Estimates for ideal, clean interfaces

crystal; functional; work of separation [J/m²]
orthorhombic MoP2(010) grown on bct In(001); ML-estimated r2SCAN+rVV10; 1.37
tetragonal V3B2(100) grown on cubic Cu3Au(110); ML-estimated r2SCAN+rVV10; 4.15
cubic InP(100) grown on cubic Mg2Sn(111); ML-estimated r2SCAN+rVV10; 1.41
rhombohedral Bi2Se3(0001) grown on monoclinic BiVO4(010); ML-estimated r2SCAN+rVV10; 0.27
ε-Ni3N(0001) grown on trigonal ZrTe2(0001); ML-estimated r2SCAN+rVV10; 1.54
Pu2C3-type Y2C3(110) grown on hexagonal close-packed Os(0001); ML-estimated r2SCAN+rVV10; 2.88
orthorhombic CoB(110) grown on full-Heusler Co2MnSn(100); ML-estimated r2SCAN+rVV10; 4.7
R-3m Bi(01-15) on R-3m HgIn(11-20); ML-estimated r2SCAN+rVV10; 0.77